Surrogate-model predictions

cubic aluminum arsenide, Ta atom occupying an Al lattice site next to a Fe interstitial / surrogate HSE (remark: shallow levels aren't counted) / transition level above valence band (+1/0): 1.31 eV